{"compound": "trigonal Y6HO", "space_group": "No. 163", "method": "ML-revTPSS", "estimated Eg [eV]": 0.00}
{"compound": "monoclinic HfNiNa2O4", "space_group": "No. 10", "method": "ML-r²SCAN", "estimated Eg [eV]": 2.83}
{"compound": "cubic PtOsW6", "space_group": "No. 200", "method": "ML-r²SCAN", "estimated Eg [eV]": 0.00}
{"compound": "TiMnIrGe", "space_group": "F-43m", "method": "ML-r²SCAN", "estimated Eg [eV]": 0.44}